Predictions of a model fitted to DFT for possibly hypothetical materials (not calculations):

K2 O25 Ti12 (space group P1, triclinic) was studied in ML-HSE, where its static dielectric constant equals 32.4.
Within ML-r²SCAN, In8 Mg3 S16 Zn1 (space group P2, monoclinic) is found to have a static dielectric constant of 11.1.